compound & space group & theory & remark & result \\
\hline
Pt₂TiS₆ & C2/m & ML-r2SCAN+rVV10 & without LO-TO splitting & top zone-centre optical mode 371 1/cm \\
magnesium-iridium glass (71 at.% Mg and 29 at.% Ir) & - & ML-DFT-r2SCAN & a learned potential made the glass & energy of formation -0.21 eV/atom \\